Within ML-r2SCAN, Na₂GeO₃ in Cc, monoclinic (at 300 K) is found to have an isotopically pure lattice thermal conductivity of 3.8 W/(m K). Within ML-HSE06, ZnCaHfO₄ in Cmcm, orthorhombic is found to have an estimated band gap of 4.39 eV. Within ML-r2SCAN+U, a neutral oxygen vacancy defect in NH₄VO(PO₄)·H₂O in P2₁, monoclinic (O-rich) is found to have a formation energy of 3.43 eV. Within ML-r2SCAN+rVV10, K4SnSeO3 in P212121 (at 300 K) is found to have an isotopically pure lattice thermal conductivity of 0.70 W/(m K). Within ML-r2SCAN, HoTmTa₆O₁₈ in P3, trigonal (remark: 4f levels left out) is found to have an estimated band gap of 4.14 eV. Within ML-PBEsol, Ba₄Ge₃S₁₀ in C2/c, monoclinic is found to have a bulk modulus of 32.2 GPa. Within ML-HSE06, a gallium self-interstitial in Zr₃ZnGa₂F₁₆ in P2₁/c, monoclinic (remark: further charges may be stable) is found to have a transition level above valence band (0/-1) of 3.42 eV. Ca2CuGa3 in Cm was studied in ML-r2SCAN, where its formation energy equals -0.49 eV/atom. Within ML-HSE06, SeO3 in Pm-3n is found to have a static dielectric constant of 12.5. Within ML-r2SCAN, BiMg2O2(VO4) in Pnma (remark: without LO-TO splitting) is found to have a highest zone-center phonon of 984 cm-1. Within ML-r2SCAN, Ba10MnTc4O20 in I4/mmm is found to have an estimated band gap of 0.00 eV. LaScAu₄ in Cm, monoclinic was studied in ML-r2SCAN, where its mean linear thermal expansion at 300 K equals 14.3 ppm/K.